Throughout this document, values are a machine-learned model's estimates of what the named functional would produce, not calculations or measurements. Some random noise has been added.

At the ML-DFT-r2SCAN level, the interfacial segregation energy for magnesium substituting for Si at the interface of amorphous Al0.6Si0.4O1.7 on Si(001) (remark: an idealized interface; a learned potential made the glass) is -2.2 eV.
When Hf in an interstitial position adjacent to Ta in an interstitial position in zinc blende SiGe (ordered alloy) is treated with ML-DFT-HSE06, the binding energy (positive means attraction) for neutral defects is about 1.4 eV.
Here the segregation energy (minimum dopant energy over interface sites minus its energy within the semiconductor) for one vanadium atom in an interstitial position where Cr3Ge meets Ge(111) (remark: an idealized interface) is given by ML-DFT-r2SCAN as -3.16 eV.
Entry for Ge-site Si adjacent to an interstitial Zr atom in α-quartz GeO2 (P3_121): ML-DFT-HSE06 binding energy for neutral defects (positive means attraction) = 0.59 eV.
The predicted E<sub>b</sub> for neutral defects (energy released on pairing) for substitutional Br on the F site neighboring substitutional O on the F site in fluorite CaF<sub>2</sub>, using ML-DFT-HSE06, is 0.84 eV.
The ML-DFT-r2SCAN interfacial work of separation (both surfaces relaxed, impurity retained by the one that binds it more strongly) for W(110) in contact with δ-MoN-structured MoN(10-11) across an interface containing 11.6 atoms of chlorine per square nanometre (remark: not checked against measurements) is about 1.08 J/m^2.
The predicted interfacial work of separation for a layer of Rh(001) on a substrate of O-terminated delafossite-structured PdCoO2(0001) with a sheet density of 4.9e14 zirconium atoms per cm² sandwiched between them (remark: this method has passed no lab check, and failed one on pairs that react), using ML-r2SCAN+rVV10, is 4.7 J/m^2.
The ML-DFT-r2SCAN number for the segregation energy (negative when the best interface site is more stable than a site inside the semiconductor) of the Ti (hcp)/Si(001) interface with interstitial carbon (remark: an idealized interface) is -3.2 eV.
Here the interstitial binding energy (relative to the existing neutral cluster and a distant neutral interstitial, positive if bound) for an interstitial zinc atom held at a vacant site bordered by one Zn in substitutional positions in diamond-cubic Ge (Fd-3m) is given by ML-DFT-HSE06 as 4.4 eV.
Method: ML-DFT-HSE06; property: association energy (energy released on pairing) for neutral pair from neutral constituents; structure: Na_Si–H_i in zinc-blende Si0.5Ge0.5 (F-43m, an ordered alloy); value: about 2.26 eV.
Note on one aluminum atom in an interstitial position added to a cluster of four P substituted next to a vacancy in diamond-cubic germanium: interstitial binding energy (relative to the existing neutral cluster and a distant neutral interstitial, positive if bound) with ML-DFT-HSE06 is about 4.2 eV.
